Machine-learning estimates, not calculations

| compound | space group | system | theory | remark | result |
|---|---|---|---|---|---|
| 4H-SiC | - | Pd-for-Si substitution neighboring a B-for-Si substitution | ML-predicted HSE06 | shallow levels aren't counted | ε(0/−1) − E_v 0.74 eV |
| InGaZnO4 | P2/m | N on O's site next to Ti on Ga's site, an ordered alloy | ML-estimated HSE06 | shallow levels aren't counted | ε(+6/+5) − E_v 0.24 eV |
| diamond (C) | - | substitutional S dopant neighboring a substitutional I dopant | estimated HSE06 | shallow levels aren't counted | ε(−1/−2) − E_v 5.11 eV |
| α-Al2O3 | R-3c | Na on Al's site next to P on Al's site | ML-estimated HSE06 | shallow levels aren't counted | ε(+2/+1) − E_v 0.6 eV |
| HfZrO4 | Pc | Sc on Hf's site next to interstitial Mn, an ordered alloy | ML-estimated HSE06 | shallow levels aren't counted | ε(+1/0) − E_v 3.05 eV |
| α-GaN | - | F interstitial defect neighboring an Y-for-Ga substitution | ML-HSE06 | shallow levels aren't counted | ε(0/−1) − E_v 0.63 eV |
| β-Si3N4 | - | In-for-Si substitution neighboring a Ba-for-Si substitution | surrogate HSE06 | shallow levels aren't counted | ε(+1/0) − E_v 0.58 eV |
| monoclinic HfO2 | P21/c, monoclinic | Cu interstitial defect neighboring a Ta-for-Hf substitution | ML-predicted HSE06 | shallow levels aren't counted | ε(0/−1) − E_v 4.84 eV |
| 2H-MoS2 | P63/mmc, hexagonal | Se-for-S substitution neighboring an In-for-Mo substitution | estimated HSE06 | shallow levels aren't counted | ε(−1/−2) − E_v 0.5 eV |
| α-quartz SiO2 | P3221, trigonal | Y-for-Si substitution neighboring a C-for-O substitution | ML-predicted HSE06 | shallow levels aren't counted | ε(+1/0) − E_v 3.93 eV |
| β-Ga2O3 | C2/m | C on O's site next to a vacancy of Ga | estimated HSE06 | shallow levels aren't counted | ε(+1/−1) − E_v 3.42 eV |
| h-BN | P63/mmc | Ta on B's site next to interstitial Mn | ML-estimated HSE06 | shallow levels aren't counted | ε(+4/+3) − E_v 0.92 eV |
| diamond cubic Si | - | Cl interstitial defect neighboring a substitutional Pt dopant | estimated HSE06 | shallow levels aren't counted | ε(+1/0) − E_v 0.58 eV |
| zinc-blende ZnSe | - | Se monovacancy neighboring an Y-for-Zn substitution | ML-estimated HSE06 | shallow levels aren't counted | ε(+1/−1) − E_v 1.88 eV |
| HfSiO4 | I41/amd, tetragonal | oxygen–hafnium divacancy | ML-predicted HSE06 | shallow levels aren't counted | ε(+3/+2) − E_v 0.44 eV |
| sinoite (Si2N2O) | - | Sn-for-Si substitution neighboring a C-for-Si substitution | ML-HSE06 | shallow levels aren't counted | ε(0/−2) − E_v 4.63 eV |
| α-CaF2 | - | Zr-for-Ca substitution neighboring a W-for-Ca substitution | ML-HSE06 | shallow levels aren't counted | ε(−2/−3) − E_v 9.28 eV |
| zinc-blende GaAs | F-43m | Cu on Ga's site next to Y on Ga's site | ML-estimated HSE06 | shallow levels aren't counted | ε(0/−1) − E_v 0.22 eV |
| wurtzite AlN | - | Sn-for-Al substitution neighboring a Ni-for-Al substitution | surrogate HSE06 | shallow levels aren't counted | ε(−1/−2) − E_v 4.98 eV |
| wurtzite ZnO | - | N-for-O substitution neighboring a Ca-for-Zn substitution | ML-HSE06 | shallow levels aren't counted | ε(+3/0) − E_v 0.52 eV |
| α-Ge | - | substitutional Pd dopant neighboring a substitutional C dopant | ML-estimated HSE06 | shallow levels aren't counted | ε(−1/−2) − E_v 0.73 eV |
| 2H-WS2 | - | Cl-for-S substitution neighboring a B-for-W substitution | surrogate HSE06 | shallow levels aren't counted | ε(0/−1) − E_v 0.09 eV |
| rock-salt MgO | - | Co interstitial defect neighboring a Lu-for-Mg substitution | ML-predicted HSE06 | shallow levels aren't counted | ε(+3/+2) − E_v 2.45 eV |
| ZrSiO4 | I41/amd | Mo on Si's site next to Sn on Si's site | ML-predicted HSE06 | shallow levels aren't counted | ε(+2/+1) − E_v 3.04 eV |